Estimates, from a fitted model

ML-estimated lattice component of the thermal conductivity [W/mK]
Cs2ZnGeTe4 is 0.53
Hf5Sn2P2 is 4.7
CoSbTi0.17V0.68 is 3.9
ErNiO is 7.0
GaSnP3 is 5.4
VCuSe2 is 2.2
MnSnP (space group P4/nmm, #129) is 4.7
BCo3Pr (space group Pm-3m, #221) is 11
PrNa0.94Co0.06Sb is 1.7
MoNiAs2 is 9
EuZn2Bi2 is 1.9
EuMg2Sr2 is 1.6
TiSO is 4.4
ScCo2Se4 is 3.2
Tm0.9Ho0.1Ni0.92Sb is 3.6
Na2HgSnTe4 (space group I-42m, #121) is 0.34
Li2EuTe2 is 2.1
AgGe0.19Sb2Te0.81 is 0.54
YNO is 11
PS3 is 3.0
NaAgSb (space group P63/mmc, #194) is 0.66
BaAg0.1Li0.9BS3 is 0.9
FeNb2O is 17
Rb6La2SnTe7 is 0.43
Ca7Ga4AgP9 is 2.0
CuIn0.07Al0.93Te2 is 5.0
ReSO (space group F-43m, #216) is 37
LuPt0.7Co0.3Sb is 3.2
YbMg2As2 is 4.0
CeTeO is 4.1
RuGe0.22Sb2Te0.78 is 1.4
Te0.12Li0.48Sn2As2 is 1.7